None of the values below was calculated or measured; each is a machine-learned estimate of what the named method would yield. Some random noise has been added.

For PtCoO2(01-12) covered first with 3.9 chlorine atoms per square nanometre and then with Pt(111) (remark: this method has passed no lab check, and failed one on pairs that react), the impurity-modified work of separation expected from ML-predicted r²SCAN+rVV10 is 1.0 J m⁻².
Within ML-predicted r²SCAN+rVV10, the relaxed work of separation (cost per unit area of detaching the film, with the impurity on the more favourable face) for CuAu(101) on Zr-terminated ZrB2(0001) with fluorine at 2.6 atoms per nm² between them (remark: this method has passed no lab check, and failed one on pairs that react) comes to about 2.8 J m⁻².
For the Pd(001)/CdF2(111) interface after the addition of chlorine at 6.4 atoms per nm² (remark: this method failed a lab check: a work of adhesion's change between two substrates), the relaxed film-substrate work of separation expected from ML-predicted r²SCAN+rVV10 is about 0.30 J m⁻².
Going by ML-predicted HSE06, the binding energy of the complex for neutral pair from neutral constituents (positive if bound) for the N-La pair (N_i–La_W) in 2H-tungsten disulfide (P63/mmc) should be 0.9 eV.
The table lists the ML-predicted HSE06 pair binding energy (neutral defects, positive = bound) for Mg on Ge's site next to S on Si's site in zinc-blende SiGe (F-43m, an ordered alloy) as about 3.3 eV.
If you need the pairing energy (> 0 is attractive) for neutral pair from neutral constituents for an iron interstitial defect neighboring a lithium interstitial defect in wurtzite zinc oxide, ML-predicted HSE06 gives 0.91 eV.
The ML-predicted HSE06 complex binding energy for neutral defects (positive = bound) for the W–H complex (W(i)–H(Te)) in CdTe is 1.8 eV.
If you need the complex binding energy (neutral pair from neutral constituents, energy released on pairing) for the complex formed by Si replacing O and Sb replacing O in rutile GeO2 (P42/mnm, no. 136), ML-predicted HSE06 gives -1.3 eV.
System: an extra carbon atom between lattice sites at the interface of Ni2Si (Co2Si type) on Ge(111) (remark: an idealized interface); functional: ML-predicted r2SCAN; segregation energy (best interface site versus semiconductor bulk, negative values favour pile-up): -2.1 eV.
For a layer of Al(111) on a substrate of TaB(111) with 4.3e14 phosphorus atoms per square centimetre sandwiched between them (remark: this method has passed no lab check, and failed one on pairs that react), the film-substrate work of separation (including relaxation, with the impurity remaining on the surface where it is more stable) at the ML-predicted r²SCAN+rVV10 level of theory is 1.6 J m⁻².
The ML-predicted r2SCAN value of the work of separation (relaxed separated slabs minus the joined interface, per unit area, with the impurity on its preferred side) for the Ce(001)/Ta2C(01-11) interface after the addition of 4.8 zirconium atoms per square nanometre (remark: not checked against measurements) is 2.7 J m⁻².
As for Co(0001)/corundum-type In2O3(01-12) with 0.13 ML of boron between film and substrate (remark: not checked against measurements), the work of separation (relaxed, with the impurity staying on whichever surface gives the lower energy) with ML-predicted r2SCAN comes out at about 2.07 J m⁻².
In the case of the lanthanum-tantalum pair (LaCu–TaCu) in cuprite Cu$_2$O, the pairing energy for neutral pair from neutral constituents (isolated defects minus complex) from ML-predicted HSE06 is about 0.86 eV.
